Approximate values: calculated results with some random noise added.

According to approximate DFT-r2SCAN, the energy of segregation to the interface from within In₀.₂₅Ga₀.₇₅As for Zn substituting for Ga or In at the In₀.₂₅Ga₀.₇₅As/GaAs(001) interface (sheet concentration of 1.56×10¹⁴ atoms/cm²) equals 0.01 eV.
With exchange and correlation described by approximate PBE0, the binding energy for Al_Hf′ + V_O× -> (Al_Hf-V_O)′ (energy cost of separating the pair) for Al on Hf's site next to a vacancy of O in HfO2 (Pca21) is about -0.05 eV.
Method: approximate DFT-HSE06; property: energy at the substitutional site in the second Si atomic layer relative to the main interface site; structure: Ge on (110) Si with C substitution for either Ge or Si at the interface (sheet concentration of 1.59×10¹⁴ atoms/cm²); value: about 0.0 eV.
Based on approximate DFT-r2SCAN, the energy of segregation to the interface from within AlAs for Cl_i at the AlAs/GaAs(001) heterointerface (sheet concentration of 1.56×10¹⁴ atoms/cm²) is estimated at -0.02 eV.
Within the approximate DFT-r2SCAN approximation, the double donor level (2+/+) above E_v for Cl on C's site next to interstitial H in 4H-SiC (P63mc) takes the value 1.22 eV.
For a complex of a Zn atom occupying an Al lattice site and the Al vacancy (ZnAl–VAl) in α-Al₂O₃ (remark: Zn_Al–v_Al(0) can rearrange into a lower defect; Zn_Al–v_Al can rearrange into a lower defect; the host may rearrange around v_Al(+1); v_Al can rearrange into a lower defect), the approximate DFT-HSE06 binding energy for Zn_Al′ + V_Al• -> (Zn_Al-V_Al)× (energy cost of separating the pair) is 0.35 eV.
Going by approximate r2SCAN+rVV10, the work of separation for Al3Sc(111) on LiF(001) (rock salt structure) (remark: this method failed a lab check: a work of adhesion's change between two substrates) should be 0.5 J m-2.
The approximate DFT-HSE06 number for the donor level (+/0) above E_v of a complex of a vanadium atom occupying a Si lattice site and a C interstitial in 4H-SiC is 1.06 eV.
The binding energy for neutral pair from neutral constituents (energy cost of separating the pair) that approximate DFT-HSE06 assigns to As on Si's site next to Ge on Si's site in α-quartz SiO2 (P3221) is about 0.12 eV.
The approximate DFT-r2SCAN functional places the donor level (+/0) above E_v for Sn on Si's site next to a vacancy of Si in diamond cubic Si (Fd-3m) at about 0.2 eV.
The approximate DFT-r2SCAN functional places the grain-boundary segregation free energy ΔG_seg for S solute in Pt at 850 K at about -1.16 eV.
The Φ_Bn that approximate r2SCAN with HSE06 band edges assigns to α-FeSi2 on CdS(0001) (remark: this method failed a lab check: a barrier's change between two contacts on one III–V crystal; this method failed a lab check: a barrier's change between two nitrides or other such compounds on Si or Ge) is about 0.08 eV.
The approximate DFT-r2SCAN data give the formation energy of a vacancy for V_W-mediated Si_W diffusion in bcc W as 3.50 eV.
Entry for substitutional In on Ge or Si sites at the Si₀.₇₅Ge₀.₂₅/Si(110) interface (sheet concentration of 1.19×10¹⁴ atoms/cm²) (remark: the alloy is an ordered stand-in): approximate DFT-r2SCAN energy of segregation to the interface from within Si₀.₇₅Ge₀.₂₅ = 0.04 eV.
At the approximate r2SCAN+rVV10 with HSE06 band edges level, the conduction-band edge of CuInS₂ above that of BaO for tetragonal CuInS₂(101) on cubic BaO(100) is about -2.14 eV.
This section concerns orthorhombic BiVO₄(010) on trigonal La₂O₃(01-11), whose conduction-band edge of BiVO₄ above that of La₂O₃ in approximate r2SCAN+rVV10 with HSE06 band edges is about -1.8 eV.
Q: What is the approximate DFT-HSE06 binding energy for Zn_Al′ + Zn_Al× -> (Zn_Al-Zn_Al)′ (energy cost of separating the pair) for a complex of a Zn atom occupying an Al lattice site and a Zn atom occupying an Al lattice site (ZnAl–ZnAl) in wurtzite AlN? A: 0.30 eV.
Method: approximate HSE06 with spin–orbit coupling; property: conduction-band edge of Cd₀.₄₃₇₅Mg₀.₅₆₂₅S₀.₃₇₅Se₀.₆₂₅ above that of Hg₀.₁₈₇₅Cd₀.₈₁₂₅S; structure: Cd₀.₈₁₂₅Hg₀.₁₈₇₅S/Cd₀.₄₃₇₅Mg₀.₅₆₂₅S₀.₃₇₅Se₀.₆₂₅, (001) orientation, at the in-plane lattice constant of InP; value: 0.7 eV.
